Values estimated by a neural network for known or invented materials (not calculations).

tetragonal TiAl3 (001) contact on rhombohedral RbSmS2 (10-14)
functional: ML-r²SCAN+rVV10 with HSE06 band edges
remark: this method failed a lab check; 4f levels left out
Φ_Bn: 0.51 eV

orthorhombic V3B4 (001) contact on rhombohedral MoS2 (0001)
functional: ML-r²SCAN+rVV10 with HSE06 band edges
remark: this method failed a lab check
Φ_Bn: 0.55 eV

cubic La (111) contact on orthorhombic ZnO2H2 (010)
functional: ML-r²SCAN+rVV10 with HSE06 band edges
remark: this method failed a lab check
Φ_Bn: 0.42 eV

Pm-3m ErMg(110) on P4mm PbTiO3(100)
functional: ML-r²SCAN+rVV10 with HSE06 band edges
remark: this method failed a lab check; 4f levels left out
Φ_Bn: 0.15 eV

Pm-3m NbIr3(100) on Pm-3m ScF3(100)
functional: ML-r²SCAN+rVV10 with HSE06 band edges
remark: this method failed a lab check
Φ_Bn: 2.40 eV

P63/mmc Ta4AlC3(0001) on R-3c InF3(01-12)
functional: ML-r²SCAN+rVV10 with HSE06 band edges
remark: this method failed a lab check
Φ_Bn: 0.23 eV

cubic TbZn (100) contact on orthorhombic AlGaN2 (010) [wurtzite (10-10)]
functional: ML-r²SCAN+rVV10 with HSE06 band edges
remark: this method failed a lab check; 4f levels left out
Φ_Bn: 1.83 eV

hexagonal Ti2InN (0001) contact on cubic CuBr (111)A
functional: ML-r²SCAN+rVV10 with HSE06 band edges
remark: this method failed a lab check
Φ_Bn: 0.79 eV

orthorhombic NiSi (001) contact on orthorhombic AlGaN2 (100) [wurtzite (11-20)]
functional: ML-r²SCAN+rVV10 with HSE06 band edges
remark: this method failed a lab check
Φ_Bn: 1.75 eV

Pmmn Ag3Sn(100) on Pna21 CdP2(100)
functional: ML-r²SCAN+rVV10 with HSE06 band edges
remark: this method failed a lab check
Φ_Bn: 1.18 eV

Fm-3m Pt(110) on Pnnm CaCl2(010)
functional: ML-r²SCAN+rVV10 with HSE06 band edges
remark: this method failed a lab check
Φ_Bn: 3.83 eV

hexagonal LaCu2 (10-10) contact on cubic Na2O (110)
functional: ML-r²SCAN+rVV10 with HSE06 band edges
remark: this method failed a lab check
Φ_Bn: 0.40 eV

cubic TmAu (110) contact on rhombohedral KLaO2 (0001)
functional: ML-r²SCAN+rVV10 with HSE06 band edges
remark: this method failed a lab check; 4f levels left out
Φ_Bn: 4.31 eV

P42/mnm TaO2(100) on Fm-3m KBr(100)
functional: ML-r²SCAN+rVV10 with HSE06 band edges
remark: this method failed a lab check
Φ_Bn: 1.68 eV

tetragonal Mn3Ga (112) contact on rhombohedral YOF (0001)
functional: ML-r²SCAN+rVV10 with HSE06 band edges
remark: this method failed a lab check
Φ_Bn: 2.63 eV

tetragonal CuAl2 (110) contact on cubic Li3Sb (111), coincidence cell 3
functional: ML-r²SCAN+rVV10 with HSE06 band edges
remark: this method failed a lab check
Φ_Bn: 0.75 eV

cubic Ta (110) contact on tetragonal AgAlTe2 (103), coincidence cell 2
functional: ML-r²SCAN+rVV10 with HSE06 band edges
remark: this method failed a lab check
Φ_Bn: 1.12 eV

Pm-3n Nb3Pt(100) on Ima2 Ba2In2O5(100)
functional: ML-r²SCAN+rVV10 with HSE06 band edges
remark: this method failed a lab check
Φ_Bn: 0.03 eV

rhombohedral Sb (0001) contact on monoclinic MnPS3 (001)
functional: ML-r²SCAN+rVV10 with HSE06 band edges
remark: this method failed a lab check
Φ_Bn: 0.63 eV

cubic YbPd (110) contact on cubic TiPtSn (110)
functional: ML-r²SCAN+rVV10 with HSE06 band edges
remark: this method failed a lab check
Φ_Bn: 0.72 eV

Cmcm Pd3S(001) on C2/m MgMoO4(110)
functional: ML-r²SCAN+rVV10 with HSE06 band edges
remark: this method failed a lab check
Φ_Bn: 1.46 eV

tetragonal HfSiS (001) contact on orthorhombic BaB2Se6 (001)
functional: ML-r²SCAN+rVV10 with HSE06 band edges
remark: this method failed a lab check
Φ_Bn: 1.19 eV

orthorhombic Ni2Si (100) contact on cubic ZnTe (110)
functional: ML-r²SCAN+rVV10 with HSE06 band edges
remark: this method failed a lab check
Φ_Bn: 1.18 eV

cubic ZrRu (110) contact on tetragonal Ga2AsP (100) [zincblende (110)]
functional: ML-r²SCAN+rVV10 with HSE06 band edges
remark: this method failed a lab check
Φ_Bn: 0.76 eV

cubic ScPd3 (110) contact on hexagonal ZnO (0001)A
functional: ML-r²SCAN+rVV10 with HSE06 band edges
remark: this method failed a lab check
Φ_Bn: 0.16 eV

cubic Ni (111) contact on orthorhombic Bi2SiO5 (110)
functional: ML-r²SCAN+rVV10 with HSE06 band edges
remark: this method failed a lab check
Φ_Bn: 1.41 eV

P-3m1 Ta2C(0001) on P-3m1 La2O2Se(0001)
functional: ML-r²SCAN+rVV10 with HSE06 band edges
remark: this method failed a lab check
Φ_Bn: 0.69 eV

tetragonal TiGa3 (001) contact on cubic Si (100)
functional: ML-r²SCAN+rVV10 with HSE06 band edges
remark: this method failed a lab check
Φ_Bn: 0.53 eV

I4/mmm Mn3Ga(001) on I4/mmm BaO2(001)
functional: ML-r²SCAN+rVV10 with HSE06 band edges
remark: this method failed a lab check
Φ_Bn: 2.85 eV

hexagonal Ni3N (10-11) contact on orthorhombic GeAsSe (001)
functional: ML-r²SCAN+rVV10 with HSE06 band edges
remark: this method failed a lab check
Φ_Bn: 1.13 eV

cubic VN (100) contact on trigonal HfS2 (0001)
functional: ML-r²SCAN+rVV10 with HSE06 band edges
remark: this method failed a lab check
Φ_Bn: 0.16 eV

I4/mmm TiAl3(112) on F-43m NbRuSb(110)
functional: ML-r²SCAN+rVV10 with HSE06 band edges
remark: this method failed a lab check
Φ_Bn: 0.33 eV